Sr$_3$Pd$_4$P$_4$ (space group Immm) | ML-r²SCAN | estimated band gap: 0.00 eV